Estimates, from a fitted model

For each compound: ML-estimated band gap [electron-volts]; ML-estimated Debye temperature Θ_D [kelvin]
Bi2Te2.77Se0.23, 0.20 160
Ba2La3Sc2Cr3Se14, 0.74 240
Na5Sn10P9, 0.9 250
NaAuTe2O8, 2.6 300
EuAs2BiO8, 3.1 340
InAs0.95Sb0.05, 0.36 240
CrNd(BiS3)2, 0.61 250
PbCr2O4, 2.1 350
CsLa0.7Nd1.3Ag3Te5 (Cmcm), 1.2 160
Ag2P2PdS6, 1.9 180
Tl8SiS6 (Pmn21), 1.6 110
Ag3SBr0.53Cl0.47, 1.2 140
SrCsP3O9, 7.5 340
Si0.92P0.08C, 2.7 1100
Ag3SeBr0.4I0.6, 0.9 140
K5HfAs3, 1.1 180
Sb4Cd, 0.27 170
CuMg2O6W (P21/c), 2.4 490
Mg0.9Ni0.1WO4, 3.7 470
K2Na3Sm3S5, 1.3 260
Sn0.03Si0.97, 1.0 580
Tl2SnAs1.85Sb0.15S6, 1.7 180
Bi2Mo0.93W0.07O6 (Pca21), 2.5 300
MgCr2O2.4S1.6, 2.1 480
Pb0.81Ag0.19Se (Fm-3m), 0.36 160
CsTbTe2, 2.3 160
BaAgSbSe3, 1.6 180
NaGe3P1.5As1.5, 1.7 250
SrEu2Cu3Se2F7, 2.2 260
Tl4FeI6, 2.2 100
Ta4Cr2O13, 2.4 480
Cs3LaSc2Br12, 4.1 130